Estimates for ideal, clean interfaces

When Fm-3m YH2(110) on Fm-3m Na2Te(110) is calculated with ML-estimated r2SCAN+rVV10 (remark: this method failed a lab check: work of separation), the work of separation (WoS) is 0.89 J/m^2.

When Im-3m Na(100) on Fd-3m LuRh2(110) is calculated with ML-estimated r2SCAN+rVV10, the work of separation (WoS) is 1.56 J/m^2.